Estimated by a model fitted to DFT

Within surrogate r2SCAN+rVV10, I4/mcm Co2B(110) on Pm-3m LaPd3(100) is found to have a work of separation W_sep of 3.52 J m⁻².
Fm-3m Pd(111) grown on R-3m Sb2Te2Se(0001) was studied in surrogate r2SCAN+rVV10 (remark: this method failed a lab check: work of separation), where its work of separation W_sep equals 1.57 J m⁻².